Estimated by a model fitted to DFT

Formula, Method, Work of separation W_sep [J/m^2]
P-3m1 La2O2Se(01-11) on F-43m ZnSe(110), ML-predicted r2SCAN+rVV10, 0.55